hexagonal LiMgSb (P6_3mc)
functional: ML-r2SCAN
remark: without LO-TO splitting
highest phonon wavenumber at q = 0 (without LO–TO splitting): 312 cm⁻¹

GaAs3O9 (Cc)
functional: ML-r2SCAN
ΔH_f: -1.37 eV/atom

rhombohedral Bi4Te3S3 (0001) surface (R3m)
functional: ML-r2SCAN+rVV10
VBM depth below vacuum: 5.68 eV

orthorhombic LaCuRu2 (111) surface (Cmcm)
functional: ML-r2SCAN
electron work function: 3.41 eV

Sr4PNTe (Cmcm), (010) surface, from the bulk band edges
functional: ML-HSE06
VBM depth below vacuum: 3.32 eV

monoclinic C4H4O4N2 (P2_1/c)
functional: ML-r2SCAN
bulk modulus B: 16.0 GPa

CuAlTe2 (P-4m2)
functional: ML-r2SCAN
optical dielectric constant calculated with r2SCAN: 8.5

monoclinic Sc3B3N (C2/m)
functional: ML-HSE06
ΔH_f: -1.08 eV/atom

monoclinic SrTiSiO5 (100) surface (C2/c), from the bulk band edges
functional: ML-r2SCAN
VBM depth below vacuum: 6.88 eV

orthorhombic NbIrN3 (Cmcm)
functional: ML-r2SCAN
bulk modulus B: 316 GPa

interface between crystalline HfZrN2 and a-ZrO2
functional: ML-r2SCAN
remark: a learned potential made the glass
unrelaxed work of adhesion: 2.41 J m-2

Fe(110) on TiAl-ended Ti3AlN(001) (antiperovskite structure)
functional: ML-r2SCAN+rVV10
remark: this method failed a lab check
work of separation: 3.67 J m-2

orthorhombic C9H12N4S2 (Fdd2)
functional: ML-r2SCAN+rVV10
shear modulus G: 5.2 GPa

amorphous Sb82La10Sr8 oxide
functional: an ML model of a learned potential
density: 4.64 g/cm3

PbTiO3/KNb0.5Ta0.5O3 heterostructure on a (001) SrHf0.25Ti0.75O3 substrate
functional: an ML model of a dielectric-dependent hybrid+SOC
remark: this method failed a lab check
electron barrier from PbTiO3 into KTa0.5Nb0.5O3: -0.19 eV

hexagonal Ta4Cr5C9 (P-6m2)
functional: ML-r2SCAN
room-temperature resistivity: 74 μΩ cm

orthorhombic Zn6Y5Sc (Immm)
functional: ML-r2SCAN
plasma frequency: 3.41 eV

TlHg2BrCl2 (P21/m)
functional: ML-r2SCAN+rVV10
electron effective mass: 0.62 m_0

CoAl contact to ZnO(000-1)
functional: ML-r2SCAN
interface energy E_int: -1.93 J m-2

AgAl3As2Te2 (P-4m2)
functional: ML-r2SCANh
static relative permittivity: 9.4

triclinic AgMg15O8F32 (P1)
functional: ML-r2SCAN+rVV10
shear modulus G: 37.8 GPa

CH7ClCuN2O6 (Pnma)
functional: ML-r2SCAN+U+rVV10
predicted band-gap energy: 2.45 eV

orthorhombic ScMnPt2 (Pmmm)
functional: ML-r2SCAN
plasma frequency: 4.65 eV

cubic manganese (I-43m), dilute Sr impurity
functional: ML-r2SCAN
ΔH_sol (elemental solute reference): 2.50 eV

CdO/GaN heterostructure on a (10−10) ZnO substrate
functional: ML-HSE06+SOC
remark: this method failed a lab check
electron barrier from CdO into GaN: 1.33 eV

rhombohedral chromium(III) sulfide (R-3c)
functional: ML-HSE06
electronic dielectric constant: 10.5

Ba2MgSi2O7 (P-421m), N on O's site
functional: ML-DD-RSH-CAM
remark: further charges may be stable
transition level ε(0/1−) measured from the VBM: 4.22 eV

a-Hf–Ti–O–N (27.8 at.% Hf, 6.9 at.% Ti, 56.8 at.% O and 8.5 at.% N)
functional: ML-r2SCAN+rVV10
remark: a learned potential made the glass
density: 8.66 g/cm3

orthorhombic C14H18Br2N2S2 (Cmm2)
functional: ML-r2SCAN+rVV10
remark: without LO-TO splitting
highest phonon wavenumber at q = 0 (without LO–TO splitting): 3268 cm⁻¹

Ti3Se2SCl18O3 (I-4)
functional: ML-r2SCANh
electronic dielectric constant: 3.18

hilgardite-type Ba2B5O9Cl
functional: ML-r2SCAN
hole effective mass: 8.5 m_0

SnS monolayer contacted by CoSi2(111)
functional: ML-r2SCAN+rVV10 with HSE06 band edges
remark: this method failed a lab check
electron Schottky barrier: 1.32 eV